Surrogate-model predictions

{"compound": "La3TaO7(110)/BaS3(101)", "method": "ML-estimated r2SCAN+rVV10", "interface separation energy [J/m^2]": 1}
{"compound": "Mo3Al2C(110)/TaP(001)", "method": "ML-estimated r2SCAN+rVV10", "interface separation energy [J/m^2]": 4.7}
{"compound": "Zr2Ni(101)/monoclinic HfO2(10-1)", "method": "ML-estimated r2SCAN+rVV10", "remark": "this method failed a lab check: work of separation", "interface separation energy [J/m^2]": 2.1}
{"compound": "P6/mmm TiB2(10-11) on Fm-3m ScSb(100)", "method": "ML-estimated r2SCAN+rVV10", "interface separation energy [J/m^2]": 2.1}
{"compound": "LaCu2(0001)/PtSe2(0001)", "method": "ML-estimated r2SCAN+rVV10", "interface separation energy [J/m^2]": 1.6}
{"compound": "LaMg(100)/Al(100)", "method": "ML-estimated r2SCAN+rVV10", "interface separation energy [J/m^2]": 2.2}
{"compound": "CdTe(111)A/RuTe2(111)", "method": "ML-estimated r2SCAN+rVV10", "interface separation energy [J/m^2]": 1.2}
{"compound": "Pnma Co2Si(001) on R-3c Fe2O3(10-11)", "method": "ML-estimated r2SCAN+rVV10", "remark": "this method failed a lab check: work of separation", "interface separation energy [J/m^2]": 2.3}
{"compound": "SiTe2(0001)/Li3P(10-10)", "method": "ML-estimated r2SCAN+rVV10", "remark": "this method failed a lab check: work of separation", "interface separation energy [J/m^2]": 0.4}
{"compound": "Pnma Cr3C2(001) on Pnnm CrB4(101)", "method": "ML-estimated r2SCAN+rVV10", "interface separation energy [J/m^2]": 4.7}
{"compound": "P6/mmm LaCu2(10-11) on Pnma SrHfO3(001)", "method": "ML-estimated r2SCAN+rVV10", "remark": "this method failed a lab check: work of separation", "interface separation energy [J/m^2]": 1.4}
{"compound": "La2O2Te(103)/tetragonal BaTiO3(210)", "method": "ML-estimated r2SCAN+rVV10", "interface separation energy [J/m^2]": 1.6}
{"compound": "LaSb5O12(10-14)/Cs2SnCl6(110)", "method": "ML-estimated r2SCAN+rVV10", "interface separation energy [J/m^2]": 0.3}
{"compound": "FeCo(110)/LuMg(100)", "method": "ML-estimated r2SCAN+rVV10", "interface separation energy [J/m^2]": 3.4}
{"compound": "ZrSi2(010)/rhombohedral Ga2O3(0001)", "method": "ML-estimated r2SCAN+rVV10", "remark": "this method failed a lab check: work of separation", "interface separation energy [J/m^2]": 2.1}
{"compound": "P63/mmc Re(0001) on R-3m LiRhO2(0001)", "method": "ML-estimated r2SCAN+rVV10", "remark": "this method failed a lab check: work of separation", "interface separation energy [J/m^2]": 0.7}
{"compound": "ScRh3(111)/FeCo(110)", "method": "ML-estimated r2SCAN+rVV10", "interface separation energy [J/m^2]": 4.1}
{"compound": "Ca3SnO(100)/Ca4Bi2O(001)", "method": "ML-estimated r2SCAN+rVV10", "interface separation energy [J/m^2]": 0.9}
{"compound": "Pnma PdSi(011) on R3m GeTe(11-20)", "method": "ML-estimated r2SCAN+rVV10", "remark": "this method failed a lab check: work of separation", "interface separation energy [J/m^2]": 1.2}
{"compound": "La(001) on Ti2N(110) (anti-rutile structure)", "method": "ML-estimated r2SCAN+rVV10", "remark": "this method has passed no lab check, and failed one on pairs that react", "work of interfacial separation per unit area [J/m^2]": 2.5}
{"compound": "BaS3(001)/ZnO2H2(001)", "method": "ML-estimated r2SCAN+rVV10", "interface separation energy [J/m^2]": 0.8}
{"compound": "Co2FeAl(111)/Th(111)", "method": "ML-estimated r2SCAN+rVV10", "interface separation energy [J/m^2]": 4.2}
{"compound": "I4/mcm W5Si3(101) on I4/mcm V5Si3(101)", "method": "ML-estimated r2SCAN+rVV10", "interface separation energy [J/m^2]": 5.6}
{"compound": "Pm-3m SrMg(110) on P4/mbm Nb3Si2(100)", "method": "ML-estimated r2SCAN+rVV10", "interface separation energy [J/m^2]": 2.2}